ZrSi on AlN(000-1); ML-r2SCAN; areal energy density of the interface 2.3 J/m²
InAs₁₋ₓPₓ (x = 0.9375)/In₀.₇₅Al₀.₂₅As₀.₄₃₇₅P₀.₅₆₂₅ interface, coherently strained to (110)-oriented InAs; ML-HSE06 + SOC (remark: this method failed a lab check); conduction band discontinuity ΔE_c (positive if higher in In₀.₇₅Al₀.₂₅As₀.₄₃₇₅P₀.₅₆₂₅) 0.1 eV
Zr₂VO₆ (zirconium vanadium oxide) (#136); ML-r²SCAN+U; effective mass of holes 8 m0
Zn₄SeS₃ (#31), Cl interstitial defect; an ML model of the study of a defect (r²SCAN, against HSE06's band edges, with one trapped carrier's self-interaction removed) (remark: further charges may be stable); E_f(defect) at E_F = (E_V + E_C)/2 for the most favorable chemical potentials 3.2 eV